Surrogate-model predictions (not simulated directly):

When amorphous Si34Ge11Se55 is calculated with ML-r2SCAN+rVV10 (remark: a learned potential made the glass), the mass density (ρ) is 3.5 g/cc.

When Zn<sub>16</sub>As<sub>34</sub>Se<sub>50</sub> glass is calculated with ML-r2SCAN+rVV10 (remark: a learned potential made the glass), the mass density (ρ) is 4.6 g/cc.

We ran ML-r2SCAN+rVV10 on Si<sub>0.56</sub>Al<sub>0.44</sub>O<sub>0.187</sub>N<sub>1.062</sub> glass (remark: a learned potential made the glass) and found that its mass density (ρ) is 3.1 g/cc.

We ran ML-r2SCAN+rVV10 on (ZnO)<sub>0.769</sub>(In<sub>2</sub>O<sub>3</sub>)<sub>0.166</sub>(SnO<sub>2</sub>)<sub>0.047</sub>(B<sub>2</sub>O<sub>3</sub>)<sub>0.018</sub> glass (remark: a learned potential made the glass) and found that its mass density (ρ) is 6.0 g/cc.

When amorphous As39Sn6Se55 is calculated with ML-r2SCAN+rVV10 (remark: a learned potential made the glass), the mass density (ρ) is 4.6 g/cc.

We ran ML-r2SCAN on Sn<sub>72</sub>Al<sub>28</sub> glass (remark: a learned potential made the glass) and found that its mass density (ρ) is 5.5 g/cc.

We ran ML-r2SCAN+rVV10 on (SiO<sub>2</sub>)<sub>0.8</sub>(HfO<sub>2</sub>)<sub>0.12</sub>(SrO)<sub>0.08</sub> glass (remark: a learned potential made the glass) and found that its mass density (ρ) is 3.2 g/cc.

We ran ML-r2SCAN+rVV10 on Al<sub>0.8</sub>Hf<sub>0.09</sub>La<sub>0.07</sub>Si<sub>0.04</sub>O<sub>1.406</sub>N<sub>0.106</sub> glass (remark: a learned potential made the glass) and found that its mass density (ρ) is 4.2 g/cc.

When amorphous Bi52Ba48 oxide is calculated with ML-r2SCAN+rVV10 (remark: a learned potential made the glass), the mass density (ρ) is 6.7 g/cc.

When Ba<sub>32</sub>Sb<sub>28</sub>Te<sub>40</sub> glass is calculated with ML-r2SCAN+rVV10 (remark: a learned potential made the glass), the mass density (ρ) is 5.5 g/cc.

We ran ML-r2SCAN+rVV10 on amorphous Ge7Te93 (remark: a learned potential made the glass) and found that its mass density (ρ) is 5.7 g/cc.

We ran ML-r2SCAN on Y<sub>59</sub>Zr<sub>14</sub>B<sub>27</sub> glass (remark: a learned potential made the glass) and found that its mass density (ρ) is 4.6 g/cc.

We ran ML-r2SCAN+rVV10 on amorphous Te70Hf30 oxide (remark: a learned potential made the glass) and found that its mass density (ρ) is 6.3 g/cc.

We ran ML-r2SCAN+rVV10 on SiO<sub>1.797</sub>N<sub>0.135</sub> glass (remark: a learned potential made the glass) and found that its mass density (ρ) is 2.3 g/cc.

When amorphous Si59Al35Y6 oxynitride with 11% N is calculated with ML-r2SCAN+rVV10 (remark: a learned potential made the glass), the mass density (ρ) is 2.8 g/cc.

When Mo<sub>53</sub>Ga<sub>26</sub>Nb<sub>21</sub> glass is calculated with ML-r2SCAN (remark: a learned potential made the glass), the mass density (ρ) is 8.9 g/cc.